These calculated values have been blurred a little, so none is exact

Sc at the Hf position complexed with S at the O position in monoclinic HfO2 (P21/c) was studied in approximate HSE06 hybrid DFT (remark: the host may rearrange around S_O–Sc_Hf(+7); S_O–Sc_Hf(+7) may not be converged; S_O(+8) may not be converged; the host may rearrange around Sc_Hf(+1); a level of S_O–Sc_Hf may be missing), where its association energy (Fermi level at the host's own trapped hole's level, energy cost of separating the pair) equals 1.62 eV. Within approximate HSE06 hybrid DFT, the F interstitial complexed with a Ge substitutional in diamond cubic Si (Fd-3m) is found to have an association energy (neutral defects, energy cost of separating the pair) of 0.39 eV.